| compound | space group | case | functional | remark | result |
|---|---|---|---|---|---|
| KRb5O3 | P2/m | V_O center, at the chemical potential limit most favorable to the defect | ML-r²SCAN with HSE06 band edges | further charges may be stable | ΔHf (EF = E_VBM + Eg/2) 0.51 eV |
| Sn7HfO16 | Immm | Hf_i center, at the chemical potential limit most favorable to the defect | ML-r²SCAN with HSE06 band edges | further charges may be stable | ΔHf (EF = E_VBM + Eg/2) 0.63 eV |
| Y2O2S | P-3m1 | I on O's site, in the growth that favours it most | ML-r²SCAN with HSE06 band edges | further charges may be stable | ΔHf (EF = E_VBM + Eg/2) 2.47 eV |
| Bi2Sb4Te9 | P-3m1 | N_Te center, at the chemical potential limit most favorable to the defect | ML-r²SCAN+rVV10 with HSE06 band edges | further charges may be stable | ΔHf (EF = E_VBM + Eg/2) 2.86 eV |
| strontium gallate | P63 | La_Sr center, at the chemical potential limit most favorable to the defect | ML-r²SCAN with HSE06 band edges | further charges may be stable | ΔHf (EF = E_VBM + Eg/2) -1.05 eV |
| EuNbO4 | P2/c | N on O's site | an ML model of the study of a defect (r²SCAN, against HSE06's band edges) | further charges may be stable | formation energy of the defect with the Fermi level at mid-gap, under growth conditions that favour it 2.57 eV |
| Sr3SiO | Pnma | H_i center, at the chemical potential limit most favorable to the defect | ML-r²SCAN+rVV10 with HSE06 band edges | further charges may be stable | ΔHf (EF = E_VBM + Eg/2) 0.80 eV |
| LuTaO4 | I41/a | Mg on Lu's site, in the growth that favours it most | ML-r²SCAN with HSE06 band edges | further charges may be stable | ΔHf (EF = E_VBM + Eg/2) 0.17 eV |
| Be3ZnTe4 | Pmn21 | Sb_Te center | an ML model of the study of a defect (r²SCAN, against HSE06's band edges, with one trapped carrier's self-interaction removed) | further charges may be stable | formation energy of the defect with the Fermi level at mid-gap, under growth conditions that favour it 0.25 eV |
| GaInCaO4 | C2/m | N_O center, at the chemical potential limit most favorable to the defect | ML-r²SCAN with HSE06 band edges | further charges may be stable | ΔHf (EF = E_VBM + Eg/2) 2.78 eV |
| Zn3Mg3Sb2Se7S2 | P-1 | Se_S center, at the chemical potential limit most favorable to the defect | ML-r²SCAN+rVV10 with HSE06 band edges | further charges may be stable | ΔHf (EF = E_VBM + Eg/2) -0.03 eV |
| AgLaBaS3 | P21/m | Hf_La center, at the chemical potential limit most favorable to the defect | ML-r²SCAN+rVV10 with HSE06 band edges | further charges may be stable | ΔHf (EF = E_VBM + Eg/2) 1.11 eV |
| GeSi8C9 | P3m1 | H_i center | an ML model of the study of a defect (r²SCAN+rVV10, against HSE06's band edges) | further charges may be stable | formation energy of the defect with the Fermi level at mid-gap, under growth conditions that favour it 2.91 eV |
| Sr3CaMg4Zn2Hg6Se16 | I-42m | interstitial H, in the growth that favours it most | ML-r²SCAN+rVV10 with HSE06 band edges | further charges may be stable | ΔHf (EF = E_VBM + Eg/2) 0.97 eV |
| ordered CdTe0.75S0.25 | Pmm2 | N_S center, at the chemical potential limit most favorable to the defect | ML-r²SCAN+rVV10 with HSE06 band edges | further charges may be stable | ΔHf (EF = E_VBM + Eg/2) 2.68 eV |
| Nb2K3AsSe11 | Cc | K_Se center, at the chemical potential limit most favorable to the defect | ML-r²SCAN+rVV10 with HSE06 band edges | further charges may be stable | ΔHf (EF = E_VBM + Eg/2) 1.82 eV |
| PtK2Te2 | Immm | V_Pt center, at the chemical potential limit most favorable to the defect | ML-r²SCAN with HSE06 band edges | further charges may be stable | ΔHf (EF = E_VBM + Eg/2) 0.99 eV |
| RbSn | P21/c | interstitial H, in the growth that favours it most | ML-r²SCAN+rVV10 with HSE06 band edges | further charges may be stable | ΔHf (EF = E_VBM + Eg/2) 1.32 eV |
| ordered GeSe0.25S0.75 | P-1 | Sb_Ge center | an ML model of the study of a defect (r²SCAN+rVV10, against HSE06's band edges) | further charges may be stable | formation energy of the defect with the Fermi level at mid-gap, under growth conditions that favour it 0.79 eV |
| HfZrSnGeO8 | P1 | interstitial H, in the growth that favours it most | ML-r²SCAN with HSE06 band edges | further charges may be stable | ΔHf (EF = E_VBM + Eg/2) 0.27 eV |
| NiCuSbS3 | P212121 | Fe_Ni center, at the chemical potential limit most favorable to the defect | ML-r²SCAN with HSE06 band edges | further charges may be stable | ΔHf (EF = E_VBM + Eg/2) 0.84 eV |
| Ga2BaAs2 | P21/c | P_As center, at the chemical potential limit most favorable to the defect | ML-r²SCAN+rVV10 with HSE06 band edges | further charges may be stable | ΔHf (EF = E_VBM + Eg/2) 0.05 eV |
| Al5P3Te3 | Cc | Mo_Al center | an ML model of the study of a defect (r²SCAN, against HSE06's band edges) | further charges may be stable | formation energy of the defect with the Fermi level at mid-gap, under growth conditions that favour it 2.66 eV |
| osmium ditelluride | Pnnm | Sb_Te center, at the chemical potential limit most favorable to the defect | ML-r²SCAN with HSE06 band edges | further charges may be stable | ΔHf (EF = E_VBM + Eg/2) 0.38 eV |